Machine-learning estimates, not calculations

Q: What does ML-predicted HSE06 give for the P_Hf substitutional defect directly beside the Lu_Hf substitutional defect in polar orthorhombic HfO2 (Pca21)?
A: The binding energy (positive if they attract) (between neutral defects) is 4.33 eV.

Task: estimate the estimated HSE06 result for one Zn atom in place of a host Al atom immediately neighbouring an interstitial K atom in w-AlN.
Answer: binding energy, neutral complex from neutral partners 5.56 eV